## Ge2VO6 (P42/mnm)
ML-r²SCAN+U results
hole mass: 7.9 m_e

## MgTiSb2F12 (P3)
ML-r²SCAN+rVV10 results
hole mass: 4.1 m_e

## monoclinic ordered Rb1.5K0.5CuP (Pm, #6)
ML-r²SCAN+rVV10 results
hole mass: 2.76 m_e

## BaMg3ZnTe5 (R3m)
ML-r2SCAN meta-GGA results
hole mass: 0.80 m_e